Learned estimates of DFT results for real and hypothetical materials (not calculations)

When AuHfSc2 [Imm2] is calculated with ML-r2SCAN, the elastic stiffness constant C44 is 50.2 GPa.